# Approximate values from a learned model for possibly hypothetical materials (not simulated directly)

CrAs2Se7 (C2) was studied in ML-r²SCAN+rVV10, where its mean sound speed equals 1.53 km/s.